Estimates, from a fitted model

Columns: ML-estimated Debye temperature [kelvins]; ML-estimated incompressibility [GPa]; ML-estimated hardness [gigapascals]; ML-estimated formation enthalpy [eV/atom]; ML-estimated volume per atom [Å^3]
RbCu4Se3: 190 41.9 0.93 -0.45 20.4
Ba0.89Ir3.95Ni0.05P12: 390 163 12.4 -0.74 16.37
FePd2Ge: 240 161 3.33 -0.37 14.05
Zr2Zn: 310 97 2.53 -0.22 20.3
V11Si8: 640 186 12.1 -0.59 13.21
Ni4TeH12: 360 53 2.23 0.04 7.79
TbHfP (Pnma): 290 106 6.8 -1.21 21.0
Tl5Sn3: 96 36.6 0.456 -0.02 28.5